Estimated by a model fitted to DFT

Within ML-predicted r2SCAN+rVV10, AlB2-type ThNi2(10-10)/CaCu5-type YCo5(11-21) is found to have a work of separation (WoS) of 3.92 J m-2. monoclinic Ni3Sn4(100)/orthorhombic GeAsSe(001) was studied in ML-predicted r2SCAN+rVV10 (remark: this method failed a lab check: work of separation), where its work of separation (WoS) equals 1.05 J m-2.